Machine-learning estimates, not calculations

3C-Ag(100)/CrSi2-type NbGe₂(0001) interface by surrogate r²SCAN+rVV10 -> work of separation 2.1 J/m²
P4/mmm CuAu(001) on Fd-3m LaRu2(100) by surrogate r²SCAN+rVV10 -> work of separation 3.29 J/m²